Every entry in this file is a machine-learned estimate of what the listed functional would return, not a calculated or measured result. Some random noise has been added.

In ML-estimated HSE06, the defect-pair binding energy associated with silicon with a substitutional Ta atom sitting right next to the Si vacancy (remark: all defects neutral) is 3.06 eV.
The value we adopt for the ML-estimated HSE06 binding energy (cost of moving the two defects far apart, all species neutral) of Sr at a site normally held by Ge next to the C_i defect in Ge is 2.0 eV.
The ML-estimated HSE06 value of the defect binding energy (pair and separate parts all uncharged, positive means bound) for a single Ag interstitial and vanadium on the Si sublattice on neighbouring sites in silicon is 1.2 eV.
ML-estimated HSE06 puts the association energy (energy released on pairing, with all species neutral) for the 1NN complex of an interstitial Co atom with an interstitial S atom in Ge (Fd-3m) at about 1.7 eV.
For reference, the ML-estimated HSE06 binding energy (cost of moving the two defects far apart, all species neutral) for W at an interstitial site directly beside the Au interstitial in silicon is about 0.4 eV.
The value we adopt for the ML-estimated HSE06 defect binding energy (pair and separate parts all uncharged, positive means bound) of Cu substituting for Si as a nearest neighbour of substitutional Y on the Ge site in SiGe, ordered as zinc blende (the real alloy is random) is about 2.37 eV.
The ML-estimated HSE06 binding energy (energy released when two neutral defects form a neutral pair) for the first-neighbour pair formed by the C_i defect and an interstitial O atom in germanium is 0.5 eV.
For an extra B atom between lattice sites held at a vacancy decorated with two Zn on adjacent substitutional sites in Ge (Fd-3m), ML-estimated HSE06 gives the trap binding energy (last interstitial only, all species neutral, positive if trapped) as about 4.25 eV.
When a substitutional Ag atom next to a substitutional Mo atom in germanium is treated with ML-estimated HSE06, the defect-pair binding energy (all species neutral, positive for attraction) is about 0.4 eV.
In the case of one Ba atom in place of a host Si atom paired with the Na_Ge substitutional defect at nearest-neighbour distance in SiGe, ordered as zinc blende (the real alloy is random), the association energy (energy released on pairing, with all species neutral) from ML-estimated HSE06 is about 2.9 eV.
For reference, the ML-estimated HSE06 neutral-state binding energy for In substituting for Si immediately neighbouring a single Fe atom replacing Si in SiGe is 0.2 eV.
